Calculated results with some random noise added

With approximate HSE, we obtain for an arsenic atom occupying a tellurium lattice site (AsTe) in CdTe (remark: the host may rearrange around As_Te(+1)) a transition level above valence band (+1/-1) of 0.15 eV.